# Surrogate-model predictions for possibly hypothetical materials (not first-principles results)

Task: estimate the ML-r2SCAN result for Sr₃PtSi (C2/m, monoclinic).
Answer: least unscreened plasma energy over polarisations 1.4 eV